ML-r2SCAN+rVV10 with HSE06 band edges gives the C2/c SrAl4O7(100)/R-3m Ge4As2Te7(0001) heterojunction a valence band offset ΔE_v (positive if lower in Ge4As2Te7) of -2.25 eV.
ML-r2SCAN meta-GGA predicts that the (100) facet of monoclinic C1 La6 Te5 [C2/m] has a surface energy of 0.48 J m-2.
ML-r2SCAN on a learned potential's paths gives manganese interstitial migration in triclinic Ge2 Mn3 O18 Ru4 [P-1] (ion charge: 2, path: the easiest) a migration barrier of 1.32 eV.
ML-RPBE predicts that the (113) surface of Co3Ag5 [P4/mmm] has an E_ads of CO (RPBE) of -0.89 eV.